Task: estimate the ML-HSE result for an O substitutional on F (OF) in orthorhombic barium aluminum fluoride (Ba<sub>3</sub>AlF<sub>9</sub>) (Pnma, #62) (remark: further charges may be stable).
Answer: trap level E<sub>t</sub> − E<sub>v</sub> (+1/0) 1.51 eV

Task: estimate the ML-DD-RSH-CAM result for S on As's site in CdAs2 (I4122) (remark: further charges may be stable).
Answer: trap level E<sub>t</sub> − E<sub>v</sub> (+1/0) 0.96 eV

Q: What does ML-r2SCAN with HSE06 band edges give for interstitial O (O<sub>i</sub>) in monoclinic yttrium orthoniobate (P2/c, #13) (remark: further charges may be stable)?
A: The trap level E<sub>t</sub> − E<sub>v</sub> (+1/0) is 0.98 eV.

Task: estimate the ML-HSE result for a F substitutional on O (FO) in monoclinic HfSi<sub>2</sub>O<sub>6</sub> (C2/c, #15) (remark: further charges may be stable).
Answer: trap level E<sub>t</sub> − E<sub>v</sub> (+1/0) 5.63 eV

Q: What does ML-r2SCAN+rVV10 with HSE06 band edges give for a vacancy on the S sublattice (VS) in monoclinic promethium sulfide (PmS<sub>2</sub>) (P2<sub>1</sub>/c, #14) (remark: further charges may be stable; 4f levels left out)?
A: The trap level E<sub>t</sub> − E<sub>v</sub> (+1/0) is 0.29 eV.

Q: What does ML-DD-RSH-CAM give for an I substitutional on Se (ISe) in monoclinic RuPSe (P2<sub>1</sub>/c, #14) (remark: further charges may be stable)?
A: The trap level E<sub>t</sub> − E<sub>v</sub> (+1/0) is 0.42 eV.

Q: What does ML-r2SCAN+rVV10 with HSE06 band edges give for interstitial Sb (Sb<sub>i</sub>) in rhombohedral Al<sub>4</sub>Ga<sub>2</sub>Sb<sub>3</sub>As<sub>3</sub> (R-3m, #166) (remark: further charges may be stable)?
A: The trap level E<sub>t</sub> − E<sub>v</sub> (+1/0) is 0.35 eV.

Q: What does ML-HSE give for a Br substitutional on S (BrS) in monoclinic P<sub>2</sub>S<sub>7</sub> (P2<sub>1</sub>/c, #14) (remark: further charges may be stable)?
A: The trap level E<sub>t</sub> − E<sub>v</sub> (+1/0) is 1.68 eV.

Q: What does ML-r2SCAN with HSE06 band edges give for a missing F atom in BaInF₅ (No. 15) (remark: further charges may be stable)?
A: The trap level E<sub>t</sub> − E<sub>v</sub> (+1/0) is 5.47 eV.

Task: estimate the ML-DD-RSH-CAM result for Al on Zn's site in ZnRh2O4 (Fd-3m) (remark: further charges may be stable).
Answer: trap level E<sub>t</sub> − E<sub>v</sub> (+1/0) 3.26 eV

Q: What does ML-r2SCAN with HSE06 band edges give for a Ti-for-Al substitution in La₃ZnAlS₇ (No. 173) (remark: further charges may be stable)?
A: The trap level E<sub>t</sub> − E<sub>v</sub> (+1/0) is 2.00 eV.

Task: estimate the ML-r2SCAN with HSE06 band edges result for interstitial Y (Y<sub>i</sub>) in monoclinic Y<sub>4</sub>Al<sub>2</sub>O<sub>9</sub> (remark: further charges may be stable).
Answer: trap level E<sub>t</sub> − E<sub>v</sub> (+1/0) 5.34 eV

Q: What does ML-HSE give for Se on the Mg site (SeMg) in cubic MgBeAl<sub>2</sub>BiSe<sub>6</sub> (Pm-3, #200) (remark: further charges may be stable)?
A: The trap level E<sub>t</sub> − E<sub>v</sub> (+1/0) is 0.51 eV.

Task: estimate the ML-DD-RSH-CAM result for a Si substitutional on Zn (SiZn) in tetragonal cadmium zinc oxide (CdZn<sub>4</sub>O<sub>5</sub>) (I-4m2, #119) (remark: further charges may be stable).
Answer: trap level E<sub>t</sub> − E<sub>v</sub> (+1/0) 2.97 eV

Task: estimate the ML-DD-RSH-CAM result for In on Cd's site in Hg2CdZnS4 (I-42m) (remark: further charges may be stable).
Answer: trap level E<sub>t</sub> − E<sub>v</sub> (+1/0) 1.78 eV

Q: What does ML-HSE give for Ga on the F site (GaF) in triclinic holmium gallium palladium fluoride (HoGaPd<sub>2</sub>F<sub>14</sub>) (P-1, #2) (remark: further charges may be stable; 4f levels left out)?
A: The trap level E<sub>t</sub> − E<sub>v</sub> (+1/0) is 2.36 eV.

Q: What does ML-r2SCAN with HSE06 band edges give for a F substitutional on O (FO) in monoclinic Ga<sub>4</sub>SiO<sub>8</sub> (C2/m, #12) (remark: further charges may be stable)?
A: The trap level E<sub>t</sub> − E<sub>v</sub> (+1/0) is 4.25 eV.

Task: estimate the ML-HSE result for a vacancy on the O sublattice (VO) in cubic yttrium gallium oxide (Y<sub>2</sub>Ga<sub>8</sub>O<sub>15</sub>) (Ia-3, #206) (remark: further charges may be stable).
Answer: trap level E<sub>t</sub> − E<sub>v</sub> (+1/0) 3.42 eV

Q: What does ML-r2SCAN+rVV10 with HSE06 band edges give for As vacancy in MgGeAs2 (I-42d) (remark: further charges may be stable)?
A: The trap level E<sub>t</sub> − E<sub>v</sub> (+1/0) is 0.29 eV.

Q: What does ML-r2SCAN with HSE06 band edges give for a Mn substitutional on Tb (MnTb) in hexagonal terbium copper tin sulfide (Tb<sub>3</sub>CuSnS<sub>7</sub>) (P6<sub>3</sub>, #173) (remark: further charges may be stable; 4f levels left out)?
A: The trap level E<sub>t</sub> − E<sub>v</sub> (+1/0) is 0.43 eV.

Q: What does ML-DD-RSH-CAM give for an As substitutional on Si (AsSi) in hexagonal silicon diphosphate (P6<sub>3</sub>/m, #176) (remark: further charges may be stable)?
A: The trap level E<sub>t</sub> − E<sub>v</sub> (+1/0) is 5.64 eV.

Task: estimate the ML-r2SCAN+rVV10 with HSE06 band edges result for a S substitutional on O (SO) in triclinic dipotassium sodium citrate (P-1, #2) (remark: further charges may be stable).
Answer: trap level E<sub>t</sub> − E<sub>v</sub> (+1/0) 0.96 eV

Task: estimate the ML-r2SCAN with HSE06 band edges result for Se vacancy in Mn2SeS (Pmma) (remark: further charges may be stable).
Answer: trap level E<sub>t</sub> − E<sub>v</sub> (+1/0) 1.00 eV

Task: estimate the ML-HSE result for a vanadium substitutional on Y in monoclinic yttrium molybdenum nitride (Y<sub>3</sub>MoN<sub>5</sub>) (P2<sub>1</sub>/m, #11) (remark: further charges may be stable).
Answer: trap level E<sub>t</sub> − E<sub>v</sub> (+1/0) 1.45 eV